Estimated by a model fitted to DFT

[ML-predicted r²SCAN+rVV10] Be (0001)/GeO2 (0001) (quartz structure) (remark: this method failed a lab check: a work of adhesion's change between two substrates): ideal work of separation = 0.3 J m⁻²
[ML-predicted r²SCAN+rVV10] HfTe2 (0001) [P-3m1] on a SiGe (110) [F-43m] substrate (remark: this method failed a lab check: work of separation): ideal work of separation = 0.32 J m⁻²
[ML-predicted r²SCAN+rVV10] MgB2 (10-10) [P6/mmm] on an Ir4Si5 (10-1) [P2_1/m] substrate: ideal work of separation = 3.28 J m⁻²
[ML-predicted r²SCAN+rVV10] Ta2Ni (211) [I4/mcm] on a Co2FeAl (100) [Fm-3m] substrate: ideal work of separation = 5.55 J m⁻²